Approximate values from a learned model for known or invented materials (not first-principles results)

[ML-r²SCAN+rVV10 with HSE06 band edges] Ir(111) on YF3(001) (β-YF3 structure): n-SBH = 5.06 eV
[ML-r²SCAN+rVV10 with HSE06 band edges] Pb(001) on TiO2-ended BaTiO3(001) (cubic perovskite structure): n-SBH = 0.03 eV